# Estimates from a network trained on simulations for materials that may not exist (not first-principles results)

tetragonal Ba$_6$Si$_2$Ge$_8$Mo$_5$Pd$_4$ (P4/nmm, tetragonal) by ML-r2SCAN meta-GGA -> stiffness coefficient c$_{33}$ 81 GPa
Ti2Al3V4Ga12Ru15 (Cmmm) by ML-r2SCAN meta-GGA -> stiffness coefficient c$_{33}$ 356 GPa
trigonal ErCoReSi$_2$ (P$\bar{3}$m1, trigonal) by ML-r2SCAN meta-GGA -> stiffness coefficient c$_{33}$ 278 GPa
rhombohedral Ti$_6$VO$_{12}$ (R$\bar{3}$, rhombohedral) by ML-r2SCAN meta-GGA -> stiffness coefficient c$_{33}$ 331 GPa